Within ML-r2SCAN, Sc₂AgNi₂ [Immm] is found to have a dip reflectance of 51 %. Mn₄SiSb₂ [I4/mcm] was studied in ML-r2SCAN, where its dip reflectance equals 45 %. Within ML-r2SCAN, SrCu₅P₃ [Cmcm] is found to have a dip reflectance of 31 %. LaCuSb₂ [P6̄2c] was studied in ML-r2SCAN, where its dip reflectance equals 45 %. Within ML-r2SCAN, V₆P₂As [Amm2] is found to have a dip reflectance of 51 %. Within ML-r2SCAN, VPtInAl [Pmmm] is found to have a dip reflectance of 46 %. K₂BaAu₄ [Immm] was studied in ML-r2SCAN, where its dip reflectance equals 33 %. Within ML-r2SCAN, Sc₂Al₂Sn₂C [I4/mmm] is found to have a dip reflectance of 49 %. Na2U3In3Au7 [I-42m] was studied in ML-r2SCAN, where its dip reflectance equals 49 %. Within ML-r2SCAN, In₉Ga₂Sn [P4/mmm] is found to have a dip reflectance of 81 %. Within ML-r2SCAN, Ca₃Sc₄Rh₄ [Immm] is found to have a dip reflectance of 43 %. Within ML-r2SCAN, Y₃NiAg₅ [P6̄2m] is found to have a dip reflectance of 48 %. Within ML-r2SCAN, Ca2NbCu3Ga4 [P-4m2] is found to have a dip reflectance of 51 %. Within ML-r2SCAN, Ti₄GeNi₂Ga [P6̄m2] is found to have a dip reflectance of 47 %. La2PdY8 [P4/mmm] was studied in ML-r2SCAN, where its dip reflectance equals 53 %. Within ML-r2SCAN, CaY₂Al [Immm] is found to have a dip reflectance of 48 %. VPtGaAl [Pmmm] was studied in ML-r2SCAN, where its dip reflectance equals 46 %. Within ML-r2SCAN+rVV10, HgNiSe2 [R-3m] is found to have a dip reflectance of 39 %. Within ML-r2SCAN, Cu₂Ir₉In [P4/mmm] is found to have a dip reflectance of 67 %. Within ML-r2SCAN, Ca₂ThTi₅W₂Au [Cmcm] is found to have a dip reflectance of 50 %. Mg2Ag3Zn [Cmmm] was studied in ML-r2SCAN, where its dip reflectance equals 59 %. VAlGe [P4/nmm] was studied in ML-r2SCAN, where its dip reflectance equals 44 %. Sc₆Si₂SbTe₃ [C2/m] was studied in ML-r2SCAN+rVV10, where its dip reflectance equals 37 %. Within ML-r2SCAN, Sc₄Ni₂Sn₅ [P2/m] is found to have a dip reflectance of 50 %.